| Crystal | Symmetry | Theory | Modulus of the electron spin polarization P(EF) [%] |
|---|---|---|---|
| FeSc2TaS6 | P63/mcm, #193 | ML-r²SCAN+rVV10 | 0.0 |